At the ML-HSE06 with spin–orbit coupling level, the HgxZn1−xSe (x = 0.3125)/InxGa1−xAs (x = 0.625) heterojunction, strained to InP (001) (remark: this method failed a lab check) shows a valence band offset ΔEv (positive if lower in In0.625Ga0.375As) of -0.53 eV.
According to ML-r²SCAN, the a-HfO2/ScSb interface (remark: a learned potential made the glass; this method failed a lab check) has an effective gate work function φm,eff of 3.47 eV.
At the ML-r2SCAN with HSE06's shift level, SiNaAlYOx glass (Si:Na:Al:Y = 55:23:12:10) (remark: a learned potential made the glass; this method failed a lab check) shows a predicted Tauc band gap of 6.35 eV.
At the ML-HSE level, Li3P (10-10) (P63/mmc, No. 194) (from the bulk band edges) shows an ionization energy of 3.36 eV.
At the ML-HSE level, Ag2HgGeS4 (I-42m, No. 121) shows a predicted electronic band gap of 1.20 eV.
According to ML-r2SCAN+rVV10, Sn(101)/PtS2 monolayer has an unrelaxed separation energy per unit area of 0.48 J/m².
According to ML-r²SCAN, La2GaSiW (I4/mcm, No. 140) has a bulk elastic modulus of 79 GPa.
According to ML-r2SCAN+rVV10, AgAu2TaSe4 (001) (P-42m, No. 111) has an ionization energy of 4.33 eV.
According to ML-r²SCAN, YInCu5IrRh3 (Cm, No. 8) has a modulus of rigidity of 51 GPa.
At the ML-r²SCAN level, Ba2PdAg (P21/m, No. 11) shows a modulus of rigidity of 12.2 GPa.
According to ML-r²SCAN, the BAs(110)–ScPd interface has an interfacial energy γ of 0.10 J/m².
According to ML-r2SCAN with HSE06 band edges, HfNi2Si2 on Si(001) (remark: this method failed a lab check) has an n-type barrier height of 0.51 eV.
At the ML-r2SCAN+rVV10 level, C9H12CuN4O4 (P-1, No. 2) shows a modulus of rigidity of 8.1 GPa.
At the ML-r2SCAN+rVV10 with HSE06 band edges level, Pm-3m RuAl(110) on P63/mmc BaAgSb(0001) (remark: this method failed a lab check) shows an n-type barrier height of 0.74 eV.
At the ML-r2SCAN with HSE06 band edges level, Re2P on α-Ga2O3(0001) (remark: this method failed a lab check) shows an n-type barrier height of 1.49 eV.
At the ML-r²SCAN level, LiRhZn3 (Cmcm) shows a bulk elastic modulus of 106 GPa.
At the ML-r2SCAN+rVV10 level, BaBe2P2 (P-3m1, No. 164) (calculated at 300 K) shows a lattice thermal conductivity without isotope scattering of 10.9 W m-1 K-1.
At the ML-r2SCAN with HSE06's shift level, amorphous Si76Ni24 oxide (remark: a learned potential made the glass; this method failed a lab check) shows a predicted Tauc band gap of 5.36 eV.
At the ML-r2SCAN+rVV10 level, Ta2C(01−11) (anti-CdI2 structure) covered by Ni(001) (remark: this method failed a lab check) shows a work of separation of 4.52 J/m².
According to ML-r²SCAN, Ca2Ir4ZnAl3 (P-4m2) has a plasma energy ħω_p of 3.67 eV.
At the ML-r2SCAN+rVV10 level, amorphous Ca52Si48 oxide (remark: a learned potential made the glass) shows a formation energy E_f of -3.22 eV per atom.
At the ML model of a dielectric-dependent hybrid with spin–orbit coupling level, the β-Al0.25In0.5Ga1.25O3/β-(AlxGa1−x)2O3 (x = 0.375) heterojunction, strained to β-Al0.5Ga1.5O3 (001) (remark: this method failed a lab check) shows a conduction band offset ΔEc (positive if lower in β-Al0.25In0.5Ga1.25O3) of 0.91 eV.
At the ML-r²SCAN level, Ca2ZnWO6 (P21/c) shows an electronic contribution to the dielectric constant of 4.51.
At the ML-r2SCAN+rVV10 level, BaFeSn3Te4Se2 (C2, No. 5) shows an effective hole mass of 1.62 m₀.